Rough figures, taken from calculations and perturbed at random

## hexagonal GaN, nearest-neighbour pair of an empty Ga lattice site and Si on the Ga sublattice
approximate HSE06 results
E_B (neutral): 2.53 eV

## β-Ga2O3, C_O-Li_i complex
approximate HSE06 results
remark: C_O–Li_i(+5) may not be converged; the host may rearrange around C_O–Li_i(+4); the host may rearrange around C_O–Li_i(+5)
energy of the +5/+4 transition below the conduction band bottom: 2.92 eV

## bulk 2H-WSe2, extra H atom between lattice sites with Ta on the W sublattice as its nearest neighbour
approximate HSE06 results
fixed-charge binding energy for Ta_W(-1) + H_i(+1) → Ta_W–H_i(0): 0.29 eV

## In2O3 [Ia-3], +1 state of Li on interstitial sites, bixbyite
approximate r2SCAN results
migration barrier (in all three dimensions): 0.46 eV